Estimated by a model fitted to DFT

Task: estimate the estimated r²SCAN+rVV10 result for Fm-3m KCl(110) on Fm-3m Xe(110).
Answer: work of separation W_sep 0.13 J/m2

Task: estimate the estimated r²SCAN+rVV10 result for a film of Sr(111) on ZrN(001) (remark: this method has passed no lab check, and failed one on pairs that react).
Answer: work of separation W_sep 1 J/m2

Task: estimate the estimated r²SCAN+rVV10 result for the Imma BaAg2(011)/P-3m1 Ag2F(10-10) interface.
Answer: work of separation W_sep 2.12 J/m2

Task: estimate the estimated r²SCAN+rVV10 result for the Fd-3m LuRh2(110)/Pnma Ru2Si(010) interface.
Answer: work of separation W_sep 4.28 J/m2

Task: estimate the estimated r²SCAN+rVV10 result for the Im-3m W(110)/R-3c AlF3(10-11) interface (remark: this method failed a lab check: work of separation).
Answer: work of separation W_sep 0.89 J/m2

Q: What does estimated r²SCAN+rVV10 give for the P3221 SiO2(10-10)/Fd-3m C(110) interface?
A: The work of separation W_sep is 2.14 J/m2.

Task: estimate the estimated r²SCAN+rVV10 result for the P-6m2 NbN(10-11)/Cmcm TaB(010) interface.
Answer: work of separation W_sep 4.28 J/m2

Q: What does estimated r²SCAN+rVV10 give for a film of Ce(111) on MgGa2O4(001) (remark: this method failed a lab check: a work of adhesion's change between two substrates)?
A: The work of separation W_sep is 1.56 J/m2.

Q: What does estimated r²SCAN+rVV10 give for the Fm-3m Cu(110)/I4/mcm TiSb2(110) interface?
A: The work of separation W_sep is 2.34 J/m2.

Q: What does estimated r²SCAN+rVV10 give for the P42/mnm IrO2(100)/P63/mmc Ti2GaC(0001) interface?
A: The work of separation W_sep is 6.09 J/m2.

Q: What does estimated r²SCAN+rVV10 give for Pm-3m LuPd(110) on P4/nmm TaMoN(001)?
A: The work of separation W_sep is 1.91 J/m2.

Q: What does estimated r²SCAN+rVV10 give for the I-42d CuAlS2(110)/P2/c InTaO4(010) interface?
A: The work of separation W_sep is 1.17 J/m2.

Q: What does estimated r²SCAN+rVV10 give for the Pm-3m ErMg(110)/R-3c LaAlO3(10-14) interface (remark: this method failed a lab check: work of separation)?
A: The work of separation W_sep is 2.45 J/m2.

Q: What does estimated r²SCAN+rVV10 give for the P-6m2 LiPd(10-10)/P42/mnm RuO2(101) interface?
A: The work of separation W_sep is 2.31 J/m2.

Q: What does estimated r²SCAN+rVV10 give for the Pnma IrSi(010)/P63/mmc Ta3AlC2(0001) interface?
A: The work of separation W_sep is 5.07 J/m2.

Q: What does estimated r²SCAN+rVV10 give for the Pm-3m Cu3Au(110)/P4/nmm TaMoN(001) interface?
A: The work of separation W_sep is 1.93 J/m2.

Q: What does estimated r²SCAN+rVV10 give for the P42/mnm IrO2(101)/P4/nmm LaOF(101) interface (remark: this method failed a lab check: work of separation)?
A: The work of separation W_sep is 1.47 J/m2.

Q: What does estimated r²SCAN+rVV10 give for a film of TiN(001) on YSi(111) (remark: this method has passed no lab check, and failed one on pairs that react)?
A: The work of separation W_sep is 1.24 J/m2.

Task: estimate the estimated r²SCAN+rVV10 result for the Fm-3m Au(111)/P21/c TlAsS2(001) interface (remark: this method failed a lab check: work of separation).
Answer: work of separation W_sep 0.67 J/m2

Task: estimate the estimated r²SCAN+rVV10 result for the Pm-3m ScAl3(111)/Pmc21 ScAlN2(100) [wurtzite (11-20)] interface (remark: this method failed a lab check: work of separation).
Answer: work of separation W_sep 2.06 J/m2

Task: estimate the estimated r²SCAN+rVV10 result for the Fm-3m AgCl(100)/P4mm BaTiO3(100) interface.
Answer: work of separation W_sep 1.16 J/m2

Q: What does estimated r²SCAN+rVV10 give for the Fm-3m Ag(110)/Pm-3m VRh3(100) interface?
A: The work of separation W_sep is 3.01 J/m2.

Task: estimate the estimated r²SCAN+rVV10 result for I4/mmm Dy2O2Te(101) on Cmcm La3TaO7(001).
Answer: work of separation W_sep 1.45 J/m2

Task: estimate the estimated r²SCAN+rVV10 result for C2/m Sr2Ru3O10(10-1) on I-42d CuAlS2(101) (remark: this method failed a lab check: work of separation).
Answer: work of separation W_sep 1.49 J/m2

Q: What does estimated r²SCAN+rVV10 give for Cmce Ba2PdF6(100) on P63/mmc SrAgP(10-10)?
A: The work of separation W_sep is 1.3 J/m2.

Q: What does estimated r²SCAN+rVV10 give for Fdd2 Au2O3(110) on Cmcm DyCl3(010)?
A: The work of separation W_sep is 0.92 J/m2.

Task: estimate the estimated r²SCAN+rVV10 result for the P6/mmm MgB2(10-10)/C2/m As2Te3(001) interface (remark: this method failed a lab check: work of separation).
Answer: work of separation W_sep 1.47 J/m2

Q: What does estimated r²SCAN+rVV10 give for Pm-3m Sc3InN(110) on I4/mcm TlInSe2(110) (remark: this method failed a lab check: work of separation)?
A: The work of separation W_sep is 2.09 J/m2.

Q: What does estimated r²SCAN+rVV10 give for the P-31c Ti3O(0001)/Pm-3m TiRu(100) interface?
A: The work of separation W_sep is 5.57 J/m2.

Task: estimate the estimated r²SCAN+rVV10 result for the Fm-3m Fe3Al(110)/I4/mcm Mo2B(001) interface.
Answer: work of separation W_sep 4.79 J/m2

Q: What does estimated r²SCAN+rVV10 give for the I4/mmm MoSi2(101)/Fm-3m Pb(111) interface?
A: The work of separation W_sep is 1.63 J/m2.

Task: estimate the estimated r²SCAN+rVV10 result for the P4/mmm FePt(001)/I4/mmm Ba2ZnN2(101) interface (remark: this method failed a lab check: work of separation).
Answer: work of separation W_sep 0.59 J/m2